Estimates from a network trained on simulations for known or invented materials.

Within ML-r2SCAN, Nb4B10IrRu3W6 in Immm is found to have a formation energy of -0.5 eV/atom.